Machine-learning estimates, not calculations

According to surrogate HSE, a defect pair of Hf-site B and O-site Te in monoclinic ordered Hf₀.₅Zr₀.₅O₂ (Pc) (ordered alloy structure) has a binding energy for E_F at the CBM (energy released on pairing) of 1.42 eV.
According to ML-HSE, a defect pair of C-site Re and a C vacancy in 4H-carborundum has a binding energy for (Re_C–V_C)• formed from Re_C• + V_C× (energy released on pairing) of 2.5 eV.
At the estimated HSE level, Cr on Si's site next to Sn on Si's site in diamond cubic Si (Fd-3m) shows a binding energy for E_F at the CBM (energy released on pairing) of 0.15 eV.
According to ML-predicted HSE, Na on Hf's site next to a vacancy of Hf in monoclinic HfO2 (P21/c) has a binding energy for (Na_Hf–V_Hf)′′′′′ formed from Na_Hf′′′ + V_Hf′′ (energy released on pairing) of 0.06 eV.
At the ML-estimated HSE level, a defect pair of Ga-site Hf and interstitial N in monoclinic gallium sesquioxide shows a binding energy for Fermi level at the host's own trapped hole's level (energy released on pairing) of -1.51 eV.
According to surrogate HSE, a defect pair of Sb-site N and Ga-site W in gallium(III) antimonide has a binding energy for (N_Sb–W_Ga)′ formed from N_Sb× + W_Ga′ (energy released on pairing) of 0.58 eV.
According to surrogate HSE, a defect pair of O-site C and Ge-site Zn in quartz-type germanium(IV) oxide has a binding energy for (C_O–Zn_Ge)•• formed from C_O•• + Zn_Ge× (energy released on pairing) of 5.37 eV.
According to surrogate HSE, a defect pair of Al-site Ca and Al-site Fe in alpha-aluminum(III) oxide (R3̄c) has a binding energy for (Ca_Al–Fe_Al)′′′ formed from Ca_Al′ + Fe_Al′′ (energy released on pairing) of -0.65 eV.
According to ML-estimated HSE, a defect pair of Si-site P and interstitial K in β-trisilicon tetranitride (P6₃/m) has a binding energy for (P_Si–Kᵢ)′′ formed from P_Si′ + Kᵢ′ (energy released on pairing) of 2.64 eV.
At the surrogate HSE level, a defect pair of Hf-site Ga and an O vacancy in hafnon (hafnium(IV) silicate) shows a binding energy for E_F at the VBM (energy released on pairing) of 0.72 eV.
According to ML-estimated HSE, a defect pair of interstitial C and interstitial K in gallium monophosphide has a binding energy for (Cᵢ–Kᵢ)• formed from Cᵢ× + Kᵢ• (energy released on pairing) of 0.54 eV.
According to ML-HSE, a defect pair of Ga-site Ti and Ga-site Zn in gallium monoarsenide has a binding energy for neutral defects (energy released on pairing) of 1.01 eV.
According to surrogate HSE, a defect pair of a substitutional B dopant and a substitutional Zn dopant in germanium has a binding energy for (B_Ge–Zn_Ge)′′′ formed from B_Ge′ + Zn_Ge′′ (energy released on pairing) of -0.6 eV.
According to ML-predicted HSE, a defect pair of Si-site Mo and Si-site Sn in sinoite (disilicon dinitride oxide) has a binding energy for E_F at the VBM (energy released on pairing) of 0.12 eV.
At the surrogate HSE level, Ag on Cd's site next to Na on Cd's site in zinc-blende CdTe (F-43m) shows a binding energy for neutral defects (energy released on pairing) of 0.17 eV.
According to ML-HSE, Na on B's site next to Si on As's site in cubic BAs (F-43m) has a binding energy for (Na_B–Si_As)• formed from Na_B× + Si_As′ + 2 h⁺ (energy released on pairing) of 0.89 eV.